Estimates from a network trained on simulations for materials that may not exist (not first-principles results).

Crystal & Space group & Theory & Heat of formation [eV per atom] \\
\hline
Ba₂Na₂Ac₂TiO₈ & Cmcm, no. 63 & ML-HSEsol & -2.92 \\
Li₃Y(BO₃)₂ & P2₁/c, no. 14 & ML-r2SCAN meta-GGA & -2.84 \\
CaLa₄AgGaSb & P4/mbm, no. 127 & ML-r2SCAN meta-GGA & -0.61 \\
Nb2Zn2Pd9Pt3 & P-3 & ML-r2SCAN meta-GGA & -0.46 \\